{"formula": "Co3Ga", "sg": "P63/mmc", "xc": "ML-r2SCAN", "enthalpy of formation [eV/atom]": -0.02}
{"formula": "Zn in Au at 850 K", "xc": "ML-r2SCAN", "Gibbs energy of GB segregation [eV]": -0.19}
{"formula": "Ge(110) deposited on CaF2(110)", "xc": "ML-r²SCAN+rVV10 with HSE06 band edges", "VBO (Ge − CaF2) [eV]": 6.14}
{"formula": "tetragonal Sn5H4Sb2", "sg": "I4/mmm, No. 139", "xc": "ML-r2SCAN", "predicted energy band gap [eV]": 0.00}
{"formula": "CsSbP2S7", "sg": "C2", "xc": "ML-HSE06", "predicted energy band gap [eV]": 2.87}
{"formula": "rhombohedral Ir5Si3", "sg": "R-3m, No. 166", "xc": "ML-r2SCAN", "intrinsic resistivity at 300 K [micro-ohm cm]": 8.1}
{"formula": "triclinic BiNiF5", "sg": "P1, No. 1", "xc": "ML-HSE06", "ε_inf": 2.74}
{"formula": "RbY2Ga2HgO7", "sg": "C2/m", "case": "(101) surface", "xc": "ML-r²SCAN+rVV10", "surface energy γ [J/m2]": 0.89}